Machine-learning estimates, not calculations

rutile SnO2, Be_Sn-Cl_O pair
functional: ML-estimated HSE06
binding energy (positive if they attract) (between neutral defects): 3.79 eV

zircon, ZrSiO4, complex of Ti at a Si site and a Co_i interstitial
functional: surrogate HSE06
remark: shallow levels aren't counted
ε(+3/+2) − E_V: 0.84 eV

α-Al2O3, extra Cu atom between lattice sites with Hf at a site normally held by Al as its nearest neighbour
functional: surrogate HSE06
binding energy of the pair in charge state +2: -0.07 eV

HfZrO4 in Pc, Sr occupying one Hf site and substitutional Zr on the O site on neighbouring sites, an ordered alloy
functional: estimated HSE06
fixed-charge binding energy (q = -1): 1.12 eV

antiferrodistortive SrTiO3, Cu on Ti's site next to In on Ti's site
functional: ML-estimated HSE06
remark: shallow levels aren't counted
location of ε(-3/-4) above the valence band edge: 1.97 eV

β-Ga2O3 in C2/m, extra, interstitial N atom next to an O atom at an interstitial site
functional: ML-estimated HSE06
energy gain upon N_i(0) + O_i(0) → N_i–O_i(0): 0.65 eV

zinc-blende SiGe, 1NN complex of a single Sb atom replacing Si with a single Na interstitial, an ordered alloy
functional: estimated HSE06
remark: shallow levels aren't counted
thermodynamic charge transition level (+2/0) from the valence band: 0.91 eV

HfSiO4 in I41/amd, Cu-on-Hf substitution as a nearest neighbour of one H atom in an interstitial position
functional: ML-estimated HSE06
binding energy (positive if they attract) (Cu_Hf(-2) + H_i(+1) → Cu_Hf–H_i(-1)): 1.87 eV